Estimates, from a fitted model

Each compound, then its ML-estimated c lattice parameter [Å]
Eu0.13Nd1.87O3 (P-3m1) is 7.47
Ba3Al2P6H6O24 (R-3c) is 16.00
Sr2CuBe2P3 (P63/mmc) is 14.37
Ca3Zn2(ClO2)2 (I4/mmm) is 23.24
Lu0.18Gd0.82VO4 (I41/amd) is 6.20
TbSe0.02S0.98F (P4/nmm) is 7.50
K2Hf3Cl12O (R-3m) is 20.36
Co3Ge1.83In0.17S2 (R-3m) is 14.23
Bi3Ag2SeS6 (P-62m) is 13.33
Mn21H14O20F16 (R32) is 9.12
Na3Ca3GaSb4 (P63mc) is 7.07
GdPRuS (P4/nmm) is 9.22
Na2MnNiO4 (R-3m) is 17.64
KDyTe2 (R-3m) is 25.19
PdTe0.93Bi0.07 (P63/mmc) is 8.62
SmSi3Rh5 (P63/m) is 4.207